Approximate values: calculated results with some random noise added.

The approximate DFT-HSE06 data give the E_CBM - E(+/-) for a Be–N defect pair (Be_Ga–N_O) in monoclinic gallia (remark: Be_Ga–N_O(+1) is lower with its parts further apart) as about 2.32 eV.
For the E_CBM - E(2+/+) for Pd on Si's site in diamond cubic Si (Fd-3m), the approximate DFT-HSE06 value is 0.66 eV.
In this work, the E_CBM - E(0/-) for B on C's site next to Ge on C's site in C (Fd-3m) at the approximate DFT-HSE06 level is 3.7 eV.
When an Al–H defect pair (Al_Hf–H_i) in monoclinic hafnium dioxide (P21/c) is treated with approximate DFT-HSE06, the E_CBM - E(+/0) is about 5.4 eV.
Modelling a vacancy–H defect pair (V_Al–H_i) in rhombohedral lanthanum aluminum oxide (remark: at or just beyond a band edge in HSE06) with approximate DFT-HSE06, one finds that the E_CBM - E(2-/4-) is about -0.6 eV.
The approximate DFT-HSE06 value of the E_CBM - E(2+/+) for an Y–vacancy defect pair (Y_Zr–V_O) in monoclinic HZO (Pc, atomically ordered alloy) is 4.95 eV.
When N on O's site next to Y on Zr's site in monoclinic ZrO2 (P21/c) is treated with approximate DFT-HSE06, the E_CBM - E(+/2-) is about 2.9 eV.
If you need the E_CBM - E(2+/+) for an As–Li defect pair (As_N–Li_i) in gallium(III) nitride, approximate DFT-HSE06 gives about 3.50 eV.
Using approximate DFT-HSE06, we find that the E_CBM - E(0/2-) for a Be–vacancy defect pair (Be_Ga–V_In) in CuAu-I ordered InGaAs2 (atomically ordered alloy) (remark: Be_Ga–v_In(0) can rearrange into a lower defect; the host may rearrange around Be_Ga–v_In(0); Be_Ga–v_In can rearrange into a lower defect) is -0.39 eV.
Modelling a gallium–oxygen divacancy (V_Ga–V_O) in monoclinic gallia (remark: v_Ga–v_O can rearrange into a lower defect; at or just beyond a band edge in HSE06) with approximate PBE0, one finds that the E_CBM - E(-/3-) is 0.06 eV.
[approximate DFT-HSE06] The E_CBM - E(3-/4-) for a La–Ta defect pair (La_Hf–Ta_Hf) in monoclinic HZO (Pc, atomically ordered alloy) (remark: some electrons of La_Hf–Ta_Hf(-3) may be the host's own; some electrons of La_Hf–Ta_Hf(-4) may be the host's own) is 0.2 eV.
At the approximate DFT-HSE06 level, the E_CBM - E(-/2-) for a Mg–Si defect pair (Mg_C–Si_C) in diamond (carbon) is 0.0 eV.
Note on an In–Nb defect pair (In_Hf–Nb_Hf) in monoclinic hafnium dioxide: E_CBM - E(+/0) with approximate DFT-HSE06 is 5.42 eV.
